Estimates, from a fitted model

# ML-estimated C12 [GPa]; ML-estimated thermal conductivity [W m⁻¹ K⁻¹]; ML-estimated ΔH_f [eV/atom]; ML-estimated Debye temperature Θ_D [K]; ML-estimated bulk modulus [GPa]
K4CoBr6, 11, 0.81, -1.65, 159, 15.3
Na0.8Rb0.2F, 20, 4.16, -2.96, 395, 41.2
SbTe2 [Fm-3m], 22, 12.0, -0.07, 152, 36.9
Mn0.59Al1.41, 27, 14.5, -0.22, 552, 109
scandium iodide [R-3], 7.5, 1.23, -1.40, 136, 14.0
MgGe, 31, 14.8, -0.21, 347, 54
MgCd2, 38, 62, -0.07, 220, 45.6
TiCO3 [R-3c], 100, 6.1, -2.29, 536, 87
Cr0.97V0.03, 73, 34.9, 0.07, 618, 158
Mo3Sb5.64Te1.36, 73, 3.85, -0.16, 276, 111
NdPPd2S6, 30, 1.68, -0.94, 247, 42.7
Fe0.89Mn0.11, 100, 36.0, 0.00, 437, 140
KNaSmNbS5, 23, 0.99, -1.60, 241, 33.7
OAl3, 70, 24.3, -1.07, 545, 102
Pt0.96Mg0.04, 230, 49.2, -0.04, 242, 276
Ni2CuO2I2, 47, 3.92, -0.75, 184, 40.2
GaP0.96As0.04 [F-43m], 62, 42.1, -0.51, 437, 85
Fe2.725Pb0.2Ba0.081Mg0.069Al1.9Si3O12 [Ia-3d], 110, 4.14, -2.76, 681, 172
CuNiRh, 160, 65, 0.00, 381, 186
Ta0.29W0.71, 190, 105, -0.09, 345, 277
HfC0.24N0.72, 110, 56, -1.79, 470, 271
Fe0.81Ni0.19 [Fm-3m], 130, 69, 0.00, 413, 141
LuNi2B2Cr, 110, 14.8, -0.50, 477, 191
AlCuRh2, 170, 69, -0.56, 377, 197